compound & functional & remark & barrier height for holes going from In₀.₅Ga₀.₅As to Zn₀.₄₃₇₅Cd₀.₅₆₂₅S₀.₆₈₇₅Te₀.₃₁₂₅ [eV] \\
\hline
In0.5Ga0.5As/Zn0.4375Cd0.5625S0.6875Te0.3125 on InP(001) & ML-HSE06 + spin-orbit coupling & this method failed a lab check & 0.52 \\